Neural-network predictions for materials that may not exist (not calculations)

ML-r2SCAN+rVV10 with HSE06 band edges run on Pb(001) on La-ended La2SiO5(010) (X1 oxyorthosilicate structure) finished: φBn = 2.48 eV
ML-r2SCAN+rVV10 with HSE06 band edges run on Sn(100) on CuAlO2(01−12) (delafossite structure) finished: φBn = 1.56 eV
ML-r2SCAN+rVV10 with HSE06 band edges run on Li(110) on a rock salt-structured BaO(001) substrate finished: φBn = 0.25 eV
ML-r2SCAN+rVV10 with HSE06 band edges run on Pb(111) on an antifluorite-structured Li₂O(110) substrate finished: φBn = 3.69 eV
ML-r2SCAN+rVV10 with HSE06 band edges run on Re(0001) on a γ-LiAlO2-structured LiAlO₂(100) substrate finished: φBn = 2.42 eV
ML-r2SCAN+rVV10 with HSE06 band edges run on NiAl(110) on an orthorhombic perovskite-structured NaTaO₃(120) substrate finished: φBn = 0.03 eV
ML-r2SCAN+rVV10 with HSE06 band edges run on Ir(111) on a B-type pentoxide-structured Ta₂O₅(111) substrate finished: φBn = 1.57 eV
ML-r2SCAN+rVV10 with HSE06 band edges run on Au(111) on an ilmenite-structured MgTiO₃(0001) substrate finished: φBn = 3.33 eV
ML-r2SCAN+rVV10 with HSE06 band edges run on Mo(110) on a fluorite-structured BaF₂(110) substrate finished: φBn = 2.81 eV
ML-r2SCAN+rVV10 with HSE06 band edges run on Mo(110) on an orthorhombic perovskite-structured LaScO₃(100) substrate finished: φBn = 1.66 eV
ML-r2SCAN+rVV10 with HSE06 band edges run on Sb(0001) on TiO2(110) (rutile structure) finished: φBn = 0.61 eV
ML-r2SCAN+rVV10 with HSE06 band edges run on TiAl(101) on an olivine-structured BeAl₂O₄(101) substrate finished: φBn = 3.96 eV
ML-r2SCAN+rVV10 with HSE06 band edges run on Ru(0001) on YPO4(100) (zircon structure) finished: φBn = 3.72 eV
ML-r2SCAN+rVV10 with HSE06 band edges run on V(110) on CaO(001) (rock salt structure) finished: φBn = 1.26 eV
ML-r2SCAN+rVV10 with HSE06 band edges run on Au(111) on an orthorhombic perovskite-structured SrHfO₃(001) substrate finished: φBn = 2.86 eV
ML-r2SCAN+rVV10 with HSE06 band edges run on Ag(001) on a rock salt-structured LiF(001) substrate finished: φBn = 6.07 eV